Output of a DFT surrogate for possibly hypothetical materials.

At the ML-DFT (r2SCAN) level, a CdAl/a-HfO₂ stack (remark: a learned potential made the glass) shows a work of separation with slabs frozen at the interface geometry of 1.5 J/m2.